Ba2 Ce1 Cu2 Se5 [C2/m]
functional: ML-HSE
predicted VBM–CBM gap: 1.0 eV

PaOBrCl [R3m]
functional: ML-HSE06+D3
predicted VBM–CBM gap: 2.0 eV